Machine-learning estimates, not calculations

[ML-HSE06] theta-Al2O3, nearest-neighbor pair of Na at an Al site and C substituting for O: charge-conserving binding energy for C_O(-2) + Na_Al(-2) → C_O–Na_Al(-4) = -1.97 eV
[estimated HSE06] cubic BN, interstitial K directly beside Zr at a site normally held by B: binding energy for Zr_B(+1) + K_i(+1) → Zr_B–K_i(+2) = -0.38 eV
[surrogate r2SCAN] monoclinic ZrO2, diffusing Au interstitials with charge +1: migration enthalpy = 2.29 eV
[estimated HSE06] cubic GaAs, Ta occupying one Ga site immediately neighbouring the Si-on-Ga substitution (remark: shallow levels aren't counted): +2/+1 ionization level above the VBM = 0.62 eV
[ML-predicted r2SCAN] La2O3 [P-3m1], migration of interstitial Zr, hexagonal, charge +2: migration enthalpy = 1.7 eV
[estimated HSE06] α-quartz SiO2, first-neighbour pair formed by the Li-on-Si substitution and Zr on the Si sublattice: binding energy of the neutral pair = 1.69 eV
[surrogate r2SCAN] germanium, interstitial Hf [+1]: long-range migration barrier = 1.86 eV
[surrogate r2SCAN] CaF2, interstitial N carrying total charge +3, fluorite-type: migration enthalpy = 0.94 eV
[estimated HSE06] cubic diamond (C), Fe_i-N_i complex (remark: shallow levels aren't counted): ε(0/-1) referenced to the valence band edge = 5.22 eV
[estimated HSE06] c-Si, Cl_i-Ni_i complex (remark: shallow levels aren't counted): +1/0 level, VBM-referenced = 1.02 eV
[estimated HSE06] rock-salt MgO, nearest-neighbor pair of a Fe interstitial and a B_Mg substitution: fixed-charge binding energy for B_Mg(-1) + Fe_i(0) → B_Mg–Fe_i(-1) = 2.48 eV
[surrogate HSE06] 4H-SiC, O substituting for C adjacent to substitutional Sc on the Si site: binding energy for O_C(+2) + Sc_Si(-1) → O_C–Sc_Si(+1) = 2.41 eV
[ML-HSE06] tetragonal SrTiO3, S on the O site paired with a missing O atom: binding energy (positive if they attract) (S_O(0) + v_O(+2) → S_O–v_O(+2)) = 0.21 eV
[estimated HSE06] orthorhombic Si2N2O, N_O-Cl_i complex: binding energy with the Fermi level at the valence band's top = 0.98 eV
[estimated r2SCAN] HfO2 [P21/c], interstitially diffusing B with charge -1, monoclinic: migration barrier = 1.74 eV
[ML-predicted HSE06] wurtzite GaN, nearest-neighbour pair of the P_Ga substitutional defect and substitutional Ag on the Ga site: binding energy of the complex formed via Ag_Ga(-1) + P_Ga(+2) → Ag_Ga–P_Ga(+1) = 1.4 eV
[ML-predicted r2SCAN] ZnSe, mobile interstitial Al in the -1 charge state, zinc-blende: migration barrier = 1.01 eV
[estimated r2SCAN] GeO2, 0 state of Mn(i), α-quartz: migration barrier = 0.3 eV
[ML-estimated HSE06] cubic Sc2O3 [Ia-3], Br_O-N_i pair (remark: shallow levels aren't counted): E(0/-1) − E_VBM = 3.87 eV
[estimated HSE06] Hf0.5Zr0.5O2 in hafnia's polar orthorhombic form, with Hf and Zr in alternate (001) planes, Fe_Hf substitutional defect and a single La atom replacing Hf side by side (remark: shallow levels aren't counted): position of the -2/-3 level above the VBM = 3.48 eV
[ML-predicted HSE06] ceria (CeO2) [Fm-3m], first-neighbour pair formed by the Fe interstitial and the I_O substitutional defect (remark: shallow levels aren't counted): ε(+2/+1) above the valence band maximum = 2.77 eV
[ML-predicted HSE06] β-Ga2O3, Li on Ga's site next to interstitial Ga: binding energy for Li_Ga(-1) + Ga_i(+3) → Li_Ga–Ga_i(+2) = 3.26 eV
[surrogate HSE06] InGaZnO4 [P2/m], potassium substituting for indium paired with titanium substituting for gallium, an ordered alloy (remark: shallow levels aren't counted): ε(+1/0) − E_V = 0.61 eV
[ML-estimated HSE06] cubic Y2O3, C_O-Mo_Y complex (remark: shallow levels aren't counted): energy of the +7/+5 transition above the valence band top = 1.74 eV